Approximate values from a learned model for known or invented materials (not calculations).

1. Ni3S (space group Cmcm), (112) slab: ML-RPBE C adsorption energy (RPBE) 2.13 eV
2. CoTbSi (space group P4/nmm), (001) slab: an ML model of the study of adsorption in HSE06 (starting from r2SCAN's structures) ΔE_H* (HSE06) -0.35 eV